ML-r2SCAN meta-GGA gives C17H11N3O3 (P21) (remark: without LO-TO splitting) a top zone-centre optical mode of 3233 cm^-1.
ML-r2SCAN+U predicts that Y4Fe2Ni2O11 (#62) (remark: without LO-TO splitting) has a top zone-centre optical mode of 697 cm^-1.
ML-r2SCAN+rVV10 gives K2Hg3Ge2S8 (#5) (remark: without LO-TO splitting) a top zone-centre optical mode of 418 cm^-1.
ML-r2SCAN+rVV10 gives AlTlInGaP4 (#17) (remark: without LO-TO splitting) a top zone-centre optical mode of 420 cm^-1.
ML-r2SCAN meta-GGA predicts that trisodium vanadate (#31) (remark: without LO-TO splitting) has a top zone-centre optical mode of 859 cm^-1.
ML-r2SCAN meta-GGA predicts that Sr2Ag2NiO2Se2 (I4/mmm) (remark: without LO-TO splitting) has a top zone-centre optical mode of 457 cm^-1.
ML-r2SCAN meta-GGA gives Rb4PtAuC4 (#166) (remark: without LO-TO splitting) a top zone-centre optical mode of 1833 cm^-1.
ML-r2SCAN+rVV10 gives ZnGa2Te2Se2 (#4) (remark: without LO-TO splitting) a top zone-centre optical mode of 243 cm^-1.